a-SiO2/a-HfO2 (oxide layer: 50% Mg + 50% Zr)
functional: ML-DFT (r2SCAN)
remark: a learned potential made the glass; this method failed a lab check; the HfO2 is largely crystalline
threshold shift: -0.186 V

a-SiO2/a-HfO2 (oxide layer: 75% Po + 25% Cs)
functional: ML-DFT (r2SCAN)
remark: a learned potential made the glass; this method failed a lab check; the HfO2 is largely crystalline
threshold shift: -1.267 V

a-SiO2/thallium oxide/a-HfO2 heterostructure with an interlayer cation sheet density of 10.9×10¹⁴ cm⁻²
functional: ML-DFT (r2SCAN)
remark: a learned potential made the glass; this method failed a lab check; the HfO2 is largely crystalline
threshold shift: -1.157 V

a-SiO2/(Ag,Sc)O_x/a-HfO2 (interlayer with Ag:Sc = 50:50 and 3.6×10¹⁴ cations cm⁻²)
functional: ML-DFT (r2SCAN)
remark: a learned potential made the glass; this method failed a lab check; the HfO2 is largely crystalline
threshold shift: -0.736 V